crystal; space group; case; method; ionization potential (IP) [eV]
CaB2TeO6; P1; (10-1) surface; ML-r²SCAN; 6.32
Na2Ca3Mn2P2O16(1 0 0); P21/c; -; ML-r²SCAN; 6.12
Be2SiO2Br4(1 0 0); Ibam; -; ML-r²SCAN; 7.13
ScGaHfO5(1 0 1); C2/m; -; ML-r²SCAN; 6.88
cubic perovskite NaSbO3(3 1 0); -; -; ML-r²SCAN; 6.52
LiCeSiO4(2 1 1); I-4; -; ML-r²SCAN; 3.51
Y2Be2GeTe7(1 0 0); P-421m; -; ML-r²SCAN; 5.24
Ba4SnSb4(1 1 1); P42/nmc; -; ML-r2SCAN+rVV10; 3.25